Machine-learning estimates, not calculations

| Formula | Symmetry | System | Method | Remark | Result |
|---|---|---|---|---|---|
| WSe2 | P63/mmc | Zr interstitial with charge 0, bulk 2H | estimated r2SCAN | - | migration barrier 1.67 eV |
| hexagonal La2O3 | - | extra Li atom between lattice sites directly beside the Te-on-O substitution | ML-predicted HSE06 | - | association energy for Te_O(+4) + Li_i(+1) → Te_O–Li_i(+5) -0.11 eV |
| cubic diamond (C) | - | complex of boron at a carbon site and a nitrogen atom at an interstitial site | surrogate HSE06 | - | fixed-charge binding energy (q = -2) -0.93 eV |
| 3C-SiC | - | Na on Si's site next to Zr on C's site | ML-HSE06 | shallow levels aren't counted | thermodynamic +3/+2 level above the valence band 0.04 eV |
| wurtzite ZnO | P63mc | 1NN complex of the Cu_Zn substitutional defect with the Be-on-Zn substitution | ML-predicted HSE06 | - | pair binding energy for a Fermi level at mid-gap 0.12 eV |
| monoclinic ZrO2 | P21/c | W on Zr's site next to interstitial Na | surrogate HSE06 | - | binding energy (positive if they attract) (Fermi level at mid-gap) -0.11 eV |
| SiGe, ordered as zinc blende (the real alloy is random) | - | nearest-neighbor pair of interstitial N and a vacancy on the Ge site | ML-predicted HSE06 | shallow levels aren't counted | ε(+1/0) above the valence band maximum 0.11 eV |
| beta-Ga2O3 | C2/m | B on Ga's site next to P on O's site | ML-estimated HSE06 | - | energy lowering upon pairing, B_Ga(0) + P_O(+5) → B_Ga–P_O(+5) 1.93 eV |
| bcc Mo | - | Zn_Mo bound to a nearest-neighbour Mo vacancy | ML-estimated r2SCAN | - | energy barrier for diffusion (excluding formation) 1.51 eV |
| molybdenite (MoS2) | P63/mmc | 1NN complex of a single Ti atom replacing Mo with the Ti-on-Mo substitution | ML-HSE06 | shallow levels aren't counted | position of the -1/-2 level above the VBM 0.51 eV |
| hafnon (HfSiO4) | - | nearest-neighbour configuration of the B-on-Hf substitution and C occupying one O site | surrogate HSE06 | shallow levels aren't counted | transition level above valence band (+5/+3) 1.84 eV |
| α-quartz SiO2 | - | vacancy on the O sublattice next to interstitial Na | surrogate HSE06 | - | binding energy for v_O(0) + Na_i(+1) → v_O–Na_i(+1) -0.02 eV |
| HfZrO4 | Pc | complex of a La_Zr substitution and the Zr vacancy, an ordered alloy | surrogate HSE06 | - | stabilization energy of the pair in La_Zr(-1) + v_Zr(-4) → La_Zr–v_Zr(-5) -0.14 eV |
| hexagonal BN | - | 1NN complex of substitutional W on the B site with P on the B sublattice | surrogate HSE06 | shallow levels aren't counted | thermodynamic charge transition level (+2/+1) from the valence band 2.24 eV |
| monoclinic HfO2 | P21/c | P on the Hf site paired with interstitial Cu | ML-predicted HSE06 | shallow levels aren't counted | E(+3/+2) − E_VBM 2.15 eV |
| crystalline InGaZnO4, with Ga and Zn ordered in rows | - | zirconium at a gallium site next to interstitial indium | ML-HSE06 | shallow levels aren't counted | transition level above valence band (+4/+2) 2.08 eV |